Estimates from a network trained on simulations for materials that may not exist:

Calculations on TiPdRu2C (P4/mmm) with ML-r²SCAN yield a permittivity at 633 nm (ε1) of 15.4.

Calculations on Be5Bi (Pmmn) with ML-r²SCAN yield a permittivity at 633 nm (ε1) of 0.4.